triclinic Si24H14O4 [P-1] / ML-r2SCAN + spin-orbit coupling / spin-splitting parameter α of the conduction band: 0.0000 eV Å
orthorhombic ZrLu4Si3O14 [Pmma] / ML-r2SCAN + spin-orbit coupling / spin-splitting parameter α of the conduction band: 0.0000 eV Å
Fr2AgAl3F12 [R-3m] / ML-r2SCAN + spin-orbit coupling / spin-splitting parameter α of the conduction band: 0.0000 eV Å
rhombohedral PdCa4O6 [R-3c] / ML-r2SCAN + spin-orbit coupling / spin-splitting parameter α of the conduction band: 0.0000 eV Å
monoclinic TiPuNaO6 [Cm] / ML-r2SCAN + spin-orbit coupling / spin-splitting parameter α of the conduction band: 0.0963 eV Å
orthorhombic HfP2S7 [Fddd] / ML-r2SCAN + spin-orbit coupling / spin-splitting parameter α of the conduction band: 0.0000 eV Å
cubic AuF3 [Fd-3m] / ML-r2SCAN + spin-orbit coupling / spin-splitting parameter α of the conduction band: 0.0000 eV Å
monoclinic YTl3B2Se6 [C2/m] / ML-r2SCAN + spin-orbit coupling / spin-splitting parameter α of the conduction band: 0.0000 eV Å
CaAu2S2 [I41/amd] / ML-r2SCAN + spin-orbit coupling / spin-splitting parameter α of the conduction band: 0.0000 eV Å
In4SiTe2P3 [Amm2] / ML-r2SCAN + spin-orbit coupling / spin-splitting parameter α of the conduction band: 0.2446 eV Å
orthorhombic RhNaRbCsF6 [Pnma] / ML-r2SCAN + spin-orbit coupling / spin-splitting parameter α of the conduction band: 0.0000 eV Å
orthorhombic BeK2PH [Pmm2] / ML-r2SCAN + spin-orbit coupling / spin-splitting parameter α of the conduction band: 0.0753 eV Å